Calculated results with some random noise added

K migration by the interstitial mechanism in ZnO in P63mc (wurtzite, charge +1) was studied in approximate DFT-HSE06, where its migration energy barrier Em parallel to the (0 0 1) plane equals 0.29 eV.

Within approximate DFT-r2SCAN, Cr migration by the interstitial mechanism in InGaZnO4 in P2/m (ordered crystalline, charge +3, unpaired electrons: 3) (remark: r2SCAN's barrier changed by +0.41 eV from the smaller supercell to the larger, so it may not be converged in the cell's size) is found to have an Em along [0 1 0] of 1.1 eV.

Molybdenum hopping between interstitial positions in carborundum (SiC) in F-43m (3C, q=0) was studied in approximate DFT-r2SCAN, where its E_mig for 3D diffusion equals 2.01 eV.

Within approximate DFT-r2SCAN, tin hopping between interstitial positions in germanium(IV) oxide (GeO2) in P4_2/mnm (rutile, q=+4) is found to have an Em along [0 1 0] of 2.16 eV.

Silver hopping between interstitial positions in calcium difluoride (CaF2) in Fm-3m (fluorite-type, q=0, unpaired electrons: 1) was studied in approximate DFT-r2SCAN, where its E_mig for 3D diffusion equals 1.26 eV.

Within approximate DFT-r2SCAN, fluorine hopping between interstitial positions in lanthanum sesquioxide (La2O3) in P-3m1 (hexagonal, q=-1) is found to have a migration energy barrier Em parallel to the (0 0 1) plane of 0.66 eV.

Within approximate DFT-HSE06, titanium hopping between interstitial positions in yttrium aluminium garnet (Y3Al5O12) in Ia-3d (garnet, q=+2, unpaired electrons: 2) is found to have an E_mig for 3D diffusion of 0.54 eV.

Cu migration by the interstitial mechanism in ZnSe in F-43m (zinc-blende, charge +1) was studied in approximate DFT-r2SCAN, where its E_mig for 3D diffusion equals 0.25 eV.

Antimony hopping between interstitial positions in zinc telluride (ZnTe) (q=+1) was studied in approximate DFT-r2SCAN, where its E_mig for 3D diffusion equals 0.74 eV.

Within approximate DFT-r2SCAN, ruthenium hopping between interstitial positions in tin(IV) oxide (SnO2) in P4_2/mnm (rutile, q=+3, unpaired electrons: 1) (remark: r2SCAN's barrier changed by -0.32 eV from the smaller supercell to the larger, so it may not be converged in the cell's size; If the spin changes on the way, to 3 unpaired electrons, the barrier in r2SCAN could be as low as 1.95 eV; If the spin changes on the way, to 3 unpaired electrons, the barrier in HSE06 could be as low as 2.03 eV) is found to have an Em along [1 -1 0] of 2.18 eV.

Boron hopping between interstitial positions in zirconium(IV) silicate (ZrSiO4) in I4_1/amd (zircon-type, q=-1) was studied in approximate DFT-r2SCAN, where its E_mig for 3D diffusion equals 1.33 eV.

Zirconium hopping between interstitial positions in diindium trioxide (In2O3) in Ia-3 (bixbyite, q=+4) was studied in approximate DFT-r2SCAN (remark: In r2SCAN a form with the displaced host atom further from the guest, or the host further rearranged, lies up to 0.8 eV below the lowest compact form; The lowest form's or the saddle's largest moves, in the smaller cell and then in HSE06, add up to over 0.8 Å, so HSE06's value is less sure), where its E_mig for 3D diffusion equals 1.41 eV.

Within approximate DFT-r2SCAN, diffusion of the Cl_O-V_O complex in beryllium monoxide (BeO) in P6_3mc (wurtzite, q=+3) (remark: The guest and the vacancy have formal charges of one sign, so they may repel, and be kept together only by the definition) is found to have a migration energy barrier Em parallel to the (0 0 1) plane of 2.45 eV.

Germanium hopping between interstitial positions in gallium mononitride (GaN) (q=+2) was studied in approximate DFT-r2SCAN, where its migration energy barrier Em parallel to the (0 0 1) plane equals 1.02 eV.

Aluminum hopping between interstitial positions in gallium monophosphide (GaP) (q=+3) was studied in approximate DFT-HSE06, where its E_mig for 3D diffusion equals 1.12 eV.

Bromine hopping between interstitial positions in aluminum(III) oxide (Al2O3) in C2/m (θ-phase, q=+1) was studied in approximate DFT-r2SCAN, where its Em along [0 1 0] equals 0.04 eV.

Within approximate DFT-r2SCAN, boron hopping between interstitial positions in yttrium(III) fluoride (YF3) in Pnma (orthorhombic, q=-1, unpaired electrons: 2) (remark: In HSE06 the form with 0 unpaired electrons is 0.13 eV lower, and its own barrier is 1.29 eV) is found to have a migration energy barrier Em parallel to the (1 0 0) plane of 0.66 eV.

Hydrogen hopping between interstitial positions in tungsten(IV) sulfide (WS2) in P6_3/mmc (bulk 2H, q=-1) was studied in approximate DFT-HSE06 (remark: r2SCAN's barrier changed by -0.10 eV from the smaller supercell to the larger, so it may not be converged in the cell's size), where its migration energy barrier Em parallel to the (0 0 1) plane equals 0.81 eV.